Estimates, from a fitted model

Columns: ML-estimated band gap [eV]; ML-estimated mean atomic volume [Å³]; ML-estimated optical dielectric constant; ML-estimated bulk modulus [GPa]
Ga0.96Te0.04P [F-43m, #216] = 2.18 20.6 9.3 90
Os0.17Ru0.83AsS = 1.07 16.01 16.3 150
InSBr = 3.02 27.1 4.86 21
CsNa7O14P4 = 6.11 13.74 2.27 43
CsYHgTe3 [Cmcm] = 1.76 36.6 7.0 21
Ca3MoN4 = 2.66 16.10 5.1 80
SnTe1.66Se0.34 = 0.40 30.7 16.6 33
Ba3S16Sm2Sn6Te2 = 1.78 25.9 6.6 39
CsS2Y = 3.89 28.8 4.57 46
TlSc0.96K0.04P2S7 = 2.33 24.1 5.4 22
BaGeK2O4 = 4.95 17.51 2.94 55
Cd2Sb2Zn = 0.28 26.4 19.2 46
AlBr4Co = 3.19 28.8 3.41 14
SnScBO4 = 3.37 12.25 4.44 90
Cs0.7K0.3TbS2 = 3.61 28.3 4.59 45
Ce0.9LuZr0.1O3 = 3.13 14.30 4.05 150